{"compound": "(0001)-oriented lutetium(III) oxide surface", "space_group": "P-3m1, No. 164", "method": "ML-DFT-r2SCAN", "ionization energy [eV]": 6.67}
{"compound": "MgSe0.75S0.25/Mg0.625Cd0.375Se interface, strained to ZnSe0.8125Te0.1875 (001)", "method": "ML-HSE06 with spin–orbit coupling", "remark": "this method failed a lab check", "electron barrier from the first layer into the second [eV]": -0.59}
{"compound": "CaPbSiO4", "space_group": "P212121, No. 19", "method": "ML-DFT-r2SCAN", "static dielectric constant": 18.1}
{"compound": "CuS2", "space_group": "Pa-3", "system": "S migration by the vacancy mechanism, path: the easiest", "method": "ML-r2SCAN on a learned potential's paths", "migration barrier [eV]": 1.08}
{"compound": "Bi14MoO24", "space_group": "P1", "system": "interstitial Cl", "method": "an ML model of the study of a defect (r2SCAN, against HSE06's band edges)", "remark": "further charges may be stable", "defect's formation energy in mid-gap, under the growth that favours it [eV]": 1.32}
{"compound": "CuCoMn2O6", "space_group": "P-1, No. 2", "method": "ML-r2SCAN+U", "shear modulus [GPa]": 54}
{"compound": "amorphous P82Hf9La5Y4 oxide", "method": "ML-r2SCAN+rVV10", "remark": "a learned potential made the glass", "formation energy [eV/atom]": -2.56}
{"compound": "(001)-oriented ScSnSbS5 surface", "space_group": "P-1, No. 2", "method": "ML-DFT-r2SCAN", "surface energy [J/m2]": 0.08}